Rough figures, taken from calculations and perturbed at random

Calculations on Ga substituting for Sn paired with Ta replacing a Sn atom in cassiterite (SnO2) with approximate HSE06 yield a binding energy (positive if they attract) (Ga_Sn(-1) + Ta_Sn(+1) → Ga_Sn–Ta_Sn(0)) of 0.65 eV.